Values estimated by a neural network for possibly hypothetical materials

At the ML-r²SCAN level, the Zn/AlGaN2(10-10) contact shows an interfacial energy per unit area (γ_int) of 1.40 J m⁻².

At the ML-r²SCAN level, the Nb3Pt/Ga2AsP(001) contact shows an interfacial energy per unit area (γ_int) of 0.64 J m⁻².

At the ML-r²SCAN level, the W5Si3/BeTe(001) contact shows an interfacial energy per unit area (γ_int) of 1.82 J m⁻².

At the ML-r²SCAN level, Hf4CuSi4 on H-terminated diamond(001) shows an interfacial energy per unit area (γ_int) of 2.07 J m⁻².

At the ML-r²SCAN level, the NbNi3/Ga2AsSb(110) contact shows an interfacial energy per unit area (γ_int) of 0.74 J m⁻².

At the ML-r²SCAN level, the CuGa2/Si(111) contact shows an interfacial energy per unit area (γ_int) of 0.67 J m⁻².

According to ML-r²SCAN, the YSb/CdSe(000-1) contact has an interfacial energy per unit area (γ_int) of -0.94 J m⁻².

According to ML-r²SCAN, the Mg2La/SiGe(110) contact has an interfacial energy per unit area (γ_int) of -0.69 J m⁻².

At the ML-r²SCAN level, the Sc5Si3/AlGaAs2(110) contact shows an interfacial energy per unit area (γ_int) of -0.29 J m⁻².

At the ML-r²SCAN level, the Hf/ZnS(001) contact shows an interfacial energy per unit area (γ_int) of -0.83 J m⁻².

At the ML-r²SCAN level, NbIr on CdTe(001) shows an interfacial energy per unit area (γ_int) of 1.12 J m⁻².

According to ML-r²SCAN, TiS on F-terminated diamond(110) has an interfacial energy per unit area (γ_int) of -4.14 J m⁻².